Predictions of a model fitted to DFT for real and hypothetical materials (not first-principles results):

Calculations on the Sc(0001)–monolayer TiS3 interface with ML-r2SCAN+rVV10 with HSE06 band edges (remark: this method failed a lab check) yield a Schottky barrier Φ_n of -0.05 eV.

With ML-r2SCAN+rVV10 with HSE06 band edges, we obtain for a NbGa3(101)/SrSnO3(010) stack (remark: this method failed a lab check) a Schottky barrier Φ_n of 0.30 eV.

Calculations on Lu3Si5 on AlN(10-10) with ML-r2SCAN meta-GGA yield an interface energy per unit area of 1.34 J m-2.

With ML-r2SCAN+rVV10, we obtain for the LaS(100)/NaCl(100) interface (remark: this method failed a lab check) a separation work of 0.39 J m-2.

Calculations on a-GeSiAsSe (atomic ratio Ge:Si:As:Se = 18:14:6:62) with ML-r2SCAN+rVV10 (remark: a learned potential made the glass) yield a per-atom formation energy of -0.25 eV/atom.

With ML-HSE06 hybrid DFT, we obtain for GdTiNbO6 [P1, no. 1] a static k value of 23.4.

With ML-r2SCAN+rVV10 with HSE06 band edges, we obtain for a C-on-S substitution (C_{S}) in CuCrZrS4 [Cm, no. 8] (growth conditions giving the lowest defect formation energy) (remark: further charges may be stable) a ΔH_f (E_F = E_VBM + E_g/2) of 3.49 eV.

With ML-r2SCAN+rVV10, we obtain for the Al3Sc(111)/ScPO4(100) interface (remark: this method failed a lab check) an ideal work of separation (W_sep) of 0.69 J m-2.

Calculations on LaAl0.25Sc0.75O3/PbSnO3 on Sr0.5Pb0.5ZrO3(001) with an ML model of a dielectric-dependent hybrid+SOC (remark: this method failed a lab check) yield a ΔE_c (PbSnO3 relative to LaAl0.25Sc0.75O3) of -2.61 eV.

With ML-HSE06+SOC, we obtain for a Ga0.5625Al0.4375N/Al0.875In0.125N heterostructure (substrate: GaN(10−10)) (remark: this method failed a lab check) a ΔE_v (Al0.4375Ga0.5625N relative to In0.125Al0.875N) of 0.16 eV.

Calculations on BiMg2S3F [R-3] with ML-r2SCAN+rVV10 yield a predicted band gap of 2.05 eV.

Calculations on ZnV2Sb4 [Fd-3m, no. 227] with ML-r2SCAN+rVV10 (remark: without LO-TO splitting) yield a highest-frequency Γ mode without LO–TO splitting of 263 1/cm.